## bilayer Hg₃AsSe₄I
ML-r2SCAN+rVV10 results
remark: this method failed a lab check
work of separation: 0.314 J/m²

## CsGdS₂ in R3̄m, no. 166
ML-r2SCAN+rVV10 and HSE06 results
static dielectric constant: 11.9

## InBi₃ in Im3̄m, no. 229
ML-r2SCAN+rVV10 results
bulk modulus: 54 GPa

## C₁₇H₁₇BrClTaO₃ in P1̄, no. 2
ML-r2SCAN+rVV10 results
mean electron effective mass: 12.4 electron masses